Estimated by a model fitted to DFT

zinc-blende BN, defect pair of a substitutional Si impurity at the B site and a substitutional Zr impurity at the B site (Si(B)–Zr(B)) by ML-HSE06 hybrid DFT (remark: shallow levels aren't counted) -> (−/2−) defect level above the top of the valence band 5.74 eV
wurtzite GaN (space group P63mc), Hf on Ga's site next to O on N's site by ML-predicted HSE06 hybrid DFT -> pairing energy (neutral pair from neutral constituents, positive if bound) -0.25 eV
alpha-quartz SiO2 (space group P3221), Nb on Si's site next to Sr on Si's site by surrogate HSE06 hybrid DFT (remark: shallow levels aren't counted) -> (2+/+) defect level above the top of the valence band 0.35 eV
ZrO2 (space group P42/nmc), Sn migration by the interstitial mechanism, tetragonal, charge 0 by ML-predicted HSE06 hybrid DFT -> migration barrier 1.2 eV
diamond cubic Si (space group Fd-3m, No. 227), defect pair of a substitutional Zn impurity and interstitial K (Zn(Si)–K(i)) by estimated HSE06 hybrid DFT -> pairing energy ((Zn(Si)-K(i))[0] formed from Zn(Si)[−] + K(i)[+], positive if bound) 0.79 eV
cubic Sc2O3 (space group Ia-3), Ca on Sc's site next to interstitial F by ML-estimated HSE06 hybrid DFT -> pairing energy ((Ca(Sc)-F(i))[2−] formed from Ca(Sc)[−] + F(i)[−], positive if bound) 0.07 eV
hafnon (HfSiO4), defect pair of a substitutional Al impurity at the Hf site and a substitutional P impurity at the Si site (Al(Hf)–P(Si)) by ML-estimated HSE06 hybrid DFT -> pairing energy ((Al(Hf)-P(Si))[0] formed from Al(Hf)[−] + P(Si)[+], positive if bound) 0.6 eV
cubic GaP, defect pair of a substitutional B impurity at the Ga site and interstitial C (B(Ga)–C(i)) by surrogate HSE06 hybrid DFT -> pairing energy (neutral pair from neutral constituents, positive if bound) 1.1 eV
zinc-blende GaAs (space group F-43m), Fe on Ga's site next to a vacancy of Ga by estimated HSE06 hybrid DFT -> pairing energy (neutral pair from neutral constituents, positive if bound) 0.26 eV
hexagonal La2O3 (space group P-3m1, No. 164), defect pair of a substitutional Ge impurity at the La site and a substitutional N impurity at the O site (Ge(La)–N(O)) by estimated HSE06 hybrid DFT (remark: shallow levels aren't counted) -> (5+/4+) defect level above the top of the valence band 1.52 eV
ferroelectric orthorhombic HfO2, defect pair of an O antisite on the Hf site and interstitial Na (O(Hf)–Na(i)) by surrogate HSE06 hybrid DFT -> pairing energy ((O(Hf)-Na(i))[0] formed from O(Hf)[−] + Na(i)[+], positive if bound) 1.3 eV
zinc-blende ZnSe (space group F-43m), Hf on Zn's site next to a vacancy of Se by surrogate HSE06 hybrid DFT -> pairing energy ((Hf(Zn)-V(Se))[4+] formed from Hf(Zn)[2+] + V(Se)[2+], positive if bound) -1.5 eV